Machine-learning estimates, not calculations

- orthorhombic PtGe₂(101)/stannite Cu₂CdGeTe₄(001) stack: ML-predicted r²SCAN+rVV10 (remark: this method failed a lab check: work of separation) ideal work of separation 1.02 J/m²
- P213 RuGe(110) on F-43m GaP(110): ML-predicted r²SCAN+rVV10 ideal work of separation 1.59 J/m²
- cubic Pr₂O₃(110)/cubic Ge(110) stack: ML-predicted r²SCAN+rVV10 ideal work of separation 1.46 J/m²
- P-62m Pd2Ge(11-21) on I4/mmm Y2BiO2(101): ML-predicted r²SCAN+rVV10 ideal work of separation 1.4 J/m²
- Sb₂O₃(100) (valentinite type) with a V(110) overlayer: ML-predicted r²SCAN+rVV10 (remark: this method failed a lab check: a work of adhesion's change between two substrates) ideal work of separation 1.06 J/m²
- Pm-3m KMgH3(110) on P63/mmc CuScO2(10-10): ML-predicted r²SCAN+rVV10 ideal work of separation 1.02 J/m²
- trigonal BaMg₂P₂(101̄1)/orthorhombic AlInN₂(110) [wurtzite (10-10)] stack: ML-predicted r²SCAN+rVV10 ideal work of separation 1.36 J/m²
- hexagonal Ti₂AlC(0001)/monoclinic Ca₃V₂O₈(201) stack: ML-predicted r²SCAN+rVV10 (remark: this method failed a lab check: work of separation) ideal work of separation 2.64 J/m²
- Nb₂C(0001) (anti-CdI2 type) with a Ca(001) overlayer: ML-predicted r²SCAN+rVV10 (remark: this method has passed no lab check, and failed one on pairs that react) ideal work of separation 2.23 J/m²
- hexagonal TaB₂(101̄1)/tetragonal AgYTe₂(100) stack: ML-predicted r²SCAN+rVV10 (remark: this method failed a lab check: work of separation) ideal work of separation 1.1 J/m²
- perovskite Ti₃AlN(110)/orthorhombic Pt₂Ge₃(201) stack: ML-predicted r²SCAN+rVV10 ideal work of separation 4.2 J/m²
- α2-Ti₃Al(0001)/cubic Ca(110) stack: ML-predicted r²SCAN+rVV10 ideal work of separation 1.84 J/m²
- Pm-3m NiAl(110) on C2/m NiPS3(001): ML-predicted r²SCAN+rVV10 (remark: this method failed a lab check: work of separation) ideal work of separation 0.42 J/m²
- cubic YB₆(110)/orthorhombic Ta₅B₆(010) stack: ML-predicted r²SCAN+rVV10 ideal work of separation 3.89 J/m²
- CsCl-type TbZn(111)/cubic HfC(100) stack: ML-predicted r²SCAN+rVV10 ideal work of separation 2.19 J/m²
- D8m V₅Si₃(100)/tetragonal NbTe₄(110) stack: ML-predicted r²SCAN+rVV10 ideal work of separation 3.04 J/m²